formula, space group, system, theory, result
In4Sb3As, "P-43m, no. 215", "As and Sb on each other's sites, charge: 0", ML-r2SCAN+rVV10, energy to exchange two nearby atoms -0.13 eV
K5Br4Cl, "I4/m, no. 87", -, ML-r2SCAN+rVV10, formation energy -2.06 eV per atom
Dy2CdGe2, "P4/mbm, no. 127", (110) surface plane, ML-r²SCAN, work function 3.68 eV
Tl2Zn3Te4, Ibam, (121) surface, ML-r2SCAN+rVV10, ionization energy 5.00 eV